Estimated by a model fitted to DFT

Compound, Functional, Remark, Work of separation (WoS) [J/m²]
rhombohedral Ni₃C(01-12)/cubic LiTl(110) stack, ML-r²SCAN+rVV10, -, 2.56
Fm-3m HfB12(111) on Pm-3m TbZn(100), ML-r²SCAN+rVV10, -, 4.38
cubic NiSi₂(110)/orthorhombic Ni₂Si(100) stack, ML-r²SCAN+rVV10, -, 3.08
cubic Co₂MnGa(110)/tetragonal AgInS₂(110) stack, ML-r²SCAN+rVV10, this method failed a lab check: work of separation, 1.89
Pm-3m TmAu(110) on P213 FeSi(110), ML-r²SCAN+rVV10, this method failed a lab check: work of separation, 2.99
cubic YPt₃(110)/rhombohedral Ti₅Al₂C₃(0001) stack, ML-r²SCAN+rVV10, -, 5.35
tetragonal Gd₂BiO₂(101)/cubic YRh₂(100) stack, ML-r²SCAN+rVV10, -, 2.35
tetragonal HgCdTe₂(100) [zincblende (110)]/cubic ScAuSn(110) stack, ML-r²SCAN+rVV10, -, 1.66